| formula | symmetry | case | functional | remark | result |
|---|---|---|---|---|---|
| tantalum molybdenum oxide Ta12MoO33 | C2, monoclinic | hydrogen interstitial | an ML model of the study of a defect (r2SCAN, against HSE06's band edges) | further charges may be stable | E_f(defect) at E_F = (E_V + E_C)/2 for the most favorable chemical potentials -0.42 eV |
| amorphous Mg46Hf33B21 oxide | - | - | ML-r2SCAN+rVV10 | a learned potential made the glass | E 125 GPa |
| gallium hafnium tantalum oxide GaHfTaO6 | P42nm, tetragonal | - | ML-HSE06 | without LO-TO splitting | highest optical phonon frequency at Γ 852 cm⁻¹ |
| amorphous Mg0.7Si0.3O1.3 on Ga2AsP | - | - | ML-r2SCAN with hybrid band edges | a learned potential made the glass; this method failed a lab check | conduction band discontinuity (barrier for electrons) 1.97 eV |
| La3Mn3FeSbO10 | Cmc21, orthorhombic | (150) face, from the bulk band edges | ML-r2SCAN | - | ionization potential (IP) 3.69 eV |
| SrSn0.75Ge0.25O3/LaAl0.5Sc0.5O3 on GdScO3(001) | - | - | an ML model of a dielectric-dependent hybrid + spin-orbit coupling | this method failed a lab check | VBO (SrSn0.75Ge0.25O3 − LaAl0.5Sc0.5O3) -0.51 eV |
| Bi2ZnV2O9 | Cm | - | ML-r2SCAN+rVV10 | - | formation enthalpy -2.02 eV atom⁻¹ |
| yttrium nitrate (Y(NO3)3) | P21/c, monoclinic | - | ML-r2SCAN | - | effective mass of electrons 4.1 m₀ |
| Be3Nb2PdC | P42/mmc | (212) surface | ML-r2SCAN | - | E_vac − E_F 4.15 eV |
| film of orthorhombic YAlO3(100) on monoclinic ZrS3(001) | - | - | ML-r2SCAN+rVV10 with HSE06 band edges | - | VBO (YAlO3 − ZrS3) -0.89 eV |
| SrZn2Bi2 | P-3m1 | (11-20) surface, from the bulk band edges | ML-HSE06 | - | ionization potential (IP) 3.82 eV |
| CoAl(110)/Si-terminated CoSi(111) (FeSi type) | - | - | ML-r2SCAN+rVV10 | this method failed a lab check | separation work 3.54 J m⁻² |
| TiRh3/AlN(0001) contact | - | - | ML-r2SCAN with HSE06 band edges | this method failed a lab check | electron injection barrier 3.20 eV |
| SrCa3 | C2/m | (10-1) surface | ML-RPBE | - | H adsorption energy (RPBE) -0.55 eV |
| film of rhombohedral AlF3(01-12) on tetragonal BaTiO3(100) | - | - | ML-r2SCAN+rVV10 with HSE06 band edges | - | VBO (AlF3 − BaTiO3) -4.62 eV |
| In0.1875Al0.3125Ga0.5N/In0.125Al0.75Ga0.125N on Al0.0625Ga0.9375N(0001) | - | - | ML-HSE06 + spin-orbit coupling | this method failed a lab check | CBO (In0.125Al0.75Ga0.125N − In0.1875Al0.3125Ga0.5N) 0.67 eV |